The numbers that follow are not calculations or measurements: all are machine-learned estimates of what the specified method would give. Some random noise has been added.

For the Ir(111)/CaSnO3(001) (orthorhombic perovskite structure) junction incorporating 10.1 atoms of F per square nanometre (remark: not checked against measurements), the impurity-modified work of separation at the surrogate r2SCAN level of theory is about 1.79 J/m².
According to surrogate r2SCAN+rVV10, the interfacial work of separation (both surfaces relaxed, impurity retained by the one that binds it more strongly) for Cr(110) in contact with anti-CdI2-type Ta2C(01-11) across an interface containing an amount of F equivalent to 2/3 ML (remark: this method has passed no lab check, and failed one on pairs that react) equals about 1.0 J/m2.
Surrogate r2SCAN+rVV10 relaxed separation work (lower of the values for leaving the impurity on the film or on the substrate) for Pd(001) on W2C(111) (ζ-Fe2N structure) with P at an areal density of 3.1 nm^-2 between them (remark: this method has passed no lab check, and failed one on pairs that react): 3.9 J/m2.
For Rh(111) on MnP-type PtSi(011) with O impurities at 3.2e14 cm⁻² between them (remark: this method has passed no lab check, and failed one on pairs that react), we find the surrogate r2SCAN+rVV10 relaxed film-substrate work of separation to be 2.5 J/m².
For the interface between In(101) and fluorite-type NiSi2(110) containing 8.8 atoms of C per square nanometre (remark: this method has passed no lab check, and failed one on pairs that react), surrogate r2SCAN+rVV10 gives the relaxed adhesion energy (work per area to split the interface, minimized over which surface keeps the impurity) as about 0.98 J/m2.
For the relaxed work of adhesion for Ag(111) in contact with MoB(112) (α-MoB structure) across an interface containing F impurities at 5.2e14 cm⁻² (remark: this method has passed no lab check, and failed one on pairs that react), the surrogate r2SCAN+rVV10 value is 1.4 J/m2.
According to surrogate r2SCAN+rVV10, the work of separation (relaxed, with the impurity staying on whichever surface gives the lower energy) for Nb(110) on tetragonal zirconia-type ZrO2(101) with N impurities at 2.9e14 cm⁻² trapped beneath the film (remark: this method failed a lab check: a work of adhesion's change between two substrates) equals 1.95 J/m2.
For reference, the surrogate r2SCAN+rVV10 work of adhesion (energy per area to part the interface into relaxed surfaces, leaving the impurity where the energy is lower) for the Ti(0001)-on-AlF3(01-12) (rhombohedral trifluoride structure) interface carrying Zr at a dose of 7.6e14 cm^-2 (remark: this method failed a lab check: a work of adhesion's change between two substrates) is 1.0 J/m².
In this work, the impurity-modified work of separation for an interface holding 2.8 O atoms per square nanometre between Cu(001) and 4H-type SiC(11-20) (remark: not checked against measurements) at the surrogate r2SCAN level is about 2.43 J/m².
The work of adhesion (energy per area to part the interface into relaxed surfaces, leaving the impurity where the energy is lower) obtained with surrogate r2SCAN+rVV10 for an interface holding S at a coverage of 1/3 ML between Pt(001) and La2SiO5(100) (X1 oxyorthosilicate structure) (remark: this method failed a lab check: a work of adhesion's change between two substrates) is 0.9 J/m2.
At the surrogate r2SCAN+rVV10 level, the work of separation after relaxation for Y2O3(110) (bixbyite structure) coated with Co(0001), with 1.1e15 atoms/cm² of Cr at the boundary (remark: this method failed a lab check: a work of adhesion's change between two substrates) is 1.71 J/m².
This section concerns a layer of Sb(0001) on a substrate of tugarinovite-type WO2(111) with 1.86 ML of N sandwiched between them (remark: this method has passed no lab check, and failed one on pairs that react), whose relaxed work of adhesion in surrogate r2SCAN+rVV10 is about 0.20 J/m².
For W(110) deposited over B impurities at 9.3e14 cm⁻² on LaPO4(010) (monazite structure) (remark: not checked against measurements), the separation energy per unit area (after relaxation, impurity kept on the side that minimizes the energy) at the surrogate r2SCAN level of theory is 0.2 J/m².
Question: For rutile-type MgF2(101) covered first with Cr at an areal density of 11.8 nm^-2 and then with Be(0001) (remark: not checked against measurements), what is the relaxed interfacial work of separation in surrogate r2SCAN? Answer: about 0.7 J/m2.
With the surrogate r2SCAN+rVV10 functional, the impurity-modified work of separation for the Cu3Au(111)/rock salt-type SrO(001) interface with 1.1e15 atoms/cm² of Mg (remark: this method failed a lab check: a work of adhesion's change between two substrates) works out to 1.5 J/m2.
With the surrogate r2SCAN+rVV10 functional, the work of separation (relaxed separated slabs minus the joined interface, per unit area, with the impurity on its preferred side) for the Rh(111)/α-silicon nitride-type Si3N4(0001) stack with 1.9e14 B atoms per square centimetre between the layers (remark: this method failed its lab check) works out to 2.82 J/m².
Modelling Ag(111) deposited over Cl at a dose of 8.9e14 cm^-2 on tetragonal zirconia-type HfO2(101) (remark: not checked against measurements) with surrogate r2SCAN, one finds that the work of separation (relaxed, with the impurity staying on whichever surface gives the lower energy) is about 0.11 J/m².
Next is the interface between V(110) and LaAlO3(11-20) (rhombohedral perovskite structure) containing 3.7e14 F atoms per square centimetre (remark: this method failed a lab check: a work of adhesion's change between two substrates), where surrogate r2SCAN+rVV10 puts the relaxed separation work (lower of the values for leaving the impurity on the film or on the substrate) at 2.3 J/m2.
